Estimated by a model fitted to DFT

formula	symmetry	case	theory	remark	result
germanium	Fd-3m, cubic	diffusion of interstitial Ti, diamond-cubic, q=+4	estimated r²SCAN	-	migration barrier 1.1 eV
monoclinic hafnium dioxide	P2_1/c, monoclinic	pair made of a S-for-O substitution and a Be-for-Hf substitution	ML-predicted HSE	shallow levels aren't counted	(2+/0) defect level above the top of the valence band 2.52 eV
monoclinic ZrO2	P21/c	Ba on Zr's site next to Ta on Zr's site	surrogate HSE	-	binding energy for (Ba_Zr–Ta_Zr)^{•} formed from Ba_Zr^{×} + Ta_Zr^{•} (> 0 is attractive) 0.22 eV
zincblende aluminum arsenide	-	pair made of a Sc-for-Al substitution and a Br-for-As substitution	ML-estimated HSE	shallow levels aren't counted	(2+/+) defect level above the top of the valence band 1.39 eV
c-boron nitride	-	pair made of an interstitial K atom and an interstitial H atom	surrogate HSE	-	binding energy for neutral pair from neutral constituents (> 0 is attractive) 3.35 eV
alpha-stannous oxide	P4/nmm, tetragonal	pair made of an O vacancy defect and a Be-for-Sn substitution	surrogate HSE	-	binding energy for neutral pair from neutral constituents (> 0 is attractive) 0.84 eV
HfZrO4	Pc	W on Zr's site next to a vacancy of Zr, an ordered alloy	ML-predicted HSE	shallow levels aren't counted	(5−/7−) defect level below the bottom of the conduction band 0.07 eV
wurtzite aluminum nitride	-	pair made of a Mn-for-Al substitution and a Hf-for-Al substitution	ML-estimated HSE	-	binding energy for Fermi level at the valence band maximum (> 0 is attractive) -1.06 eV